Approximate values from a learned model:

Crystal, Space group, Theory, Enthalpy of formation [eV/atom]
SnHg4Be11Te16, "I-42m, No. 121", ML-HSEsol, -0.3